Approximate values from a learned model for real and hypothetical materials (not simulated directly).

ML-r²SCAN gives Nb10Ge6Zr [P42/m] a unscreened plasma energy of free electrons of 3.01 eV.
ML-r²SCAN predicts that LaPtZn3 [Cmcm] has a unscreened plasma energy of free electrons of 4.18 eV.
ML-r²SCAN predicts that Hf3Pt12Ag [P4/mmm] has a unscreened plasma energy of free electrons of 3.76 eV.
ML-r²SCAN predicts that La2MgRh4Si3 [P-4m2] has a unscreened plasma energy of free electrons of 3.67 eV.
ML-r²SCAN predicts that Rh2SnAl8 [P-1] has a unscreened plasma energy of free electrons of 4.28 eV.
ML-r2SCAN+U predicts that Cu4MnBr6F [F-43m] has a unscreened plasma energy of free electrons of 1.00 eV.
ML-r²SCAN gives Ag2Au7 [P-31m] a unscreened plasma energy of free electrons of 8.28 eV.
ML-r²SCAN predicts that Ni2RuSe4 [P-1] has a unscreened plasma energy of free electrons of 2.65 eV.
ML-r²SCAN predicts that Cu15Ag3Ir4Rh8 [Fmmm] has a unscreened plasma energy of free electrons of 4.01 eV.
ML-r²SCAN predicts that Y4Zn8In2Ga3Ge3 [R3m] has a unscreened plasma energy of free electrons of 3.58 eV.
ML-r²SCAN predicts that Ca2TaPt7Si3 [I-4m2] has a unscreened plasma energy of free electrons of 2.50 eV.
ML-r²SCAN predicts that Y6CaZn5 [P-4] has a unscreened plasma energy of free electrons of 2.63 eV.
ML-r²SCAN gives Mg3Pd7 [C2/m] a unscreened plasma energy of free electrons of 4.18 eV.
ML-r²SCAN gives RhCuIn2 [P4/mmm] a unscreened plasma energy of free electrons of 6.28 eV.
ML-r²SCAN gives BaSrPtNa [Amm2] a unscreened plasma energy of free electrons of 2.63 eV.
ML-r²SCAN gives Mg18Ni3Ag13Pt2 [I-42d] a unscreened plasma energy of free electrons of 5.91 eV.
ML-r²SCAN predicts that Fe6VRu5 [Cmmm] has a unscreened plasma energy of free electrons of 3.88 eV.
ML-r2SCAN+rVV10 gives CrSn2SeO8 [I-4m2] a unscreened plasma energy of free electrons of 1.37 eV.
ML-r²SCAN gives GaRhPt6 [P4/mmm] a unscreened plasma energy of free electrons of 5.07 eV.
ML-r²SCAN predicts that PuMg12Be3Rh16 [Imm2] has a unscreened plasma energy of free electrons of 4.05 eV.
ML-r²SCAN gives PrCd [Cmcm] a unscreened plasma energy of free electrons of 3.42 eV.
ML-r²SCAN gives Ca2PdAuAl4 [Amm2] a unscreened plasma energy of free electrons of 4.71 eV.
ML-r²SCAN predicts that Pt6ZnGa8 [R-3] has a unscreened plasma energy of free electrons of 5.18 eV.
ML-r²SCAN predicts that La3Co4Ge2Pd3Ru3 [I-4m2] has a unscreened plasma energy of free electrons of 2.53 eV.
ML-r²SCAN gives FeNiPd4 [Cmmm] a unscreened plasma energy of free electrons of 5.99 eV.
ML-r²SCAN gives Mg4In3Sn [P4/mmm] a unscreened plasma energy of free electrons of 8.77 eV.
ML-r2SCAN+rVV10 gives VCu3P2 [P4/nmm] a unscreened plasma energy of free electrons of 2.77 eV.
ML-r²SCAN predicts that Mg6NiPt5 [Cmmm] has a unscreened plasma energy of free electrons of 6.54 eV.
ML-r²SCAN predicts that La6Pd2Pt [I4/mmm] has a unscreened plasma energy of free electrons of 2.78 eV.
ML-r²SCAN predicts that Ca5AgP3Rh3 [Amm2] has a unscreened plasma energy of free electrons of 2.72 eV.
ML-r²SCAN predicts that SrCaGeMo [P4/nmm] has a unscreened plasma energy of free electrons of 2.18 eV.
ML-r²SCAN gives HfPtGa [P-6m2] a unscreened plasma energy of free electrons of 5.02 eV.